Properties predicted by machine learning (not simulated directly).

ML-r²SCAN run on amorphous cobalt-zirconium-boron (70 at.% Co, 14 at.% Zr and 16 at.% B) (remark: a learned potential made the glass) finished: ΔE_form = -0.07 eV atom⁻¹